However they are worded, all statements below give machine-learned estimates of the named method's results, not calculations or measurements. Some random noise has been added.

Estimated binding energy for ZnSe with the Te_Se substitutional defect sitting right next to a single Cr interstitial (remark: all defects neutral) (ML-predicted HSE06): 0.48 eV.
With the ML-predicted r2SCAN functional, the interfacial work of separation (both surfaces relaxed, impurity retained by the one that binds it more strongly) for Mo(110) on NaCl(110) (rock salt structure) with 1.4e15 atoms/cm² of Cl trapped beneath the film (remark: not checked against measurements) works out to 0.2 J/m².
If you need the work of separation for an interface holding 3.50 ML of H between K(110) and LaB6(111) (calcium hexaboride structure) (remark: this method has passed no lab check, and failed one on pairs that react), ML-predicted r2SCAN+rVV10 gives 0.78 J/m².
Applied to the W_i defect at the buried interface of Mo2B-covered Si(001) (remark: an idealized interface), ML-predicted r2SCAN gives the segregation energy (energy change on moving the dopant from inside the semiconductor to its most stable interface site) as about -2.7 eV.
The ML-predicted r2SCAN value of the segregation energy (energy change on moving the dopant from inside the semiconductor to its most stable interface site) for a single B atom replacing Si at the buried interface of ScCo (relaxed from COD 1523971)-covered Si(110) (remark: an idealized interface) is -0.89 eV.
For Cu(111)/Hf-ended aluminium diboride-type HfB2(0001) with Si at a dose of 9.2e14 cm^-2 between film and substrate (remark: not checked against measurements), the ML-predicted r2SCAN work of separation after relaxation is 2.37 J/m2.
